Crystal & Space group & Method & Single-crystal elastic constant C13 [GPa] \\
\hline
Ni$_6$Fe$_5$Ge & Immm, no. 71 & ML-r2SCAN meta-GGA & 138 \\